Learned estimates of DFT results for materials that may not exist.

Q: What does ML-DFT (r2SCAN) give for Na and Nb on each other's sites in Na3NbO4 in C2/c (charge: 0)?
A: The close anti-site pair energy is 2.40 eV.

Task: estimate the ML-r2SCAN+rVV10 result for amorphous Si65Ti18Al17 oxide (remark: a learned potential made the glass).
Answer: ρ 2.50 g cm⁻³

Q: What does ML-r2SCAN with HSE06 band edges give for a F interstitial in SiF4 in Fdd2, #43 (remark: further charges may be stable)?
A: The trap level Et − Ev (+/0) is 1.23 eV.

Task: estimate the ML-r2SCAN+rVV10 result for amorphous indium-zirconium-tellurium (60 at.% In, 12 at.% Zr and 28 at.% Te) (remark: a learned potential made the glass).
Answer: energy of formation ΔEf -0.18 eV per atom

Task: estimate the ML-DFT (r2SCAN) result for the (101) face of Pb3O2Br2 in Pnma, #62.
Answer: ionisation energy 5.89 eV

Q: What does ML-HSE06 + SOC give for the junction between Al0.8125Ga0.1875As0.875Sb0.125 and Sn0.03125Ge0.96875, coherently strained to (001)-oriented GaAs (remark: this method failed a lab check)?
A: The Ec(Ge0.96875Sn0.03125) - Ec(Al0.8125Ga0.1875As0.875Sb0.125) is -0.10 eV.

Task: estimate the ML-hybrid DFT (HSE06) result for N incorporated on the O sublattice in Hg2SrO2Cl2 in P2_1/c, #14 (remark: further charges may be stable).
Answer: trap level Et − Ev (0/-) 1.81 eV

Q: What does ML-r2SCAN+U give for Ba2CaLaCr4O16 in Pmn21 (remark: without LO-TO splitting)?
A: The maximum zone-center phonon frequency (no LO-TO splitting) is 978 cm⁻¹.

Task: estimate the ML-r2SCAN+U result for Ni3TiZr4P4O19 in P1, #1.
Answer: shear modulus G 56 GPa

Q: What does ML-DFT (r2SCAN) give for the (112) surface of GaTi4Co2 in I4/mmm?
A: The E_surf is 2.03 J/m2.

Task: estimate the ML-r2SCAN+rVV10 and HSE06 result for PuAgNaCl6 in P-31c, #163.
Answer: static k value 7.1

Task: estimate the ML-DFT (r2SCAN) result for a neutral vacant O site in Zr12Hf8O37S in P1, #1 (oxygen-rich environment).
Answer: formation energy 6.00 eV